At the ML-HSE06 + SOC level, the Cd0.8125Zn0.1875Se/Al0.0625Ga0.9375As0.25Sb0.75 interface (substrate: Si0.96875Sn0.03125(001)) (remark: this method failed a lab check) shows a band offset VBM(Zn0.1875Cd0.8125Se) − VBM(Al0.0625Ga0.9375As0.25Sb0.75) of -1.49 eV.